# Machine-learning estimates for real and hypothetical materials (not calculations)

1. amorphous Ba0.81Hf0.19O1.19: ML-DFT (r2SCAN) (remark: a learned potential made the glass) dielectric constant κ (static) 17.0
2. amorphous As17Sb28Se55: ML-DFT (r2SCAN) (remark: a learned potential made the glass) dielectric constant κ (static) 21.6